Machine-learning estimates, not calculations

An arsenic substitutional paired with a vanadium interstitial defect in Si was studied in ML-predicted HSE06 (remark: shallow levels aren't counted), where its trap level Et − Ev (+/2+) equals 0.54 eV.
Within ML-predicted HSE06, the Te-on-O substitution with Te substituting for O as its nearest neighbour in alpha-Al2O3 [R-3c] (remark: shallow levels aren't counted) is found to have a location of ε(+2/+1) above the valence band edge of 2.47 eV.
Within ML-estimated HSE06, Pd at a site normally held by C and Al substituting for Si side by side in 4H-SiC (remark: shallow levels aren't counted) is found to have a +2/+1 thermodynamic level (from VBM) of 0.34 eV.
Interstitial Cu next to interstitial vanadium (V, which isn't a vacancy) in monoclinic HfO2 [P21/c] was studied in ML-estimated HSE (remark: shallow levels aren't counted), where its (+/0) CTL above the VBM equals 4.45 eV.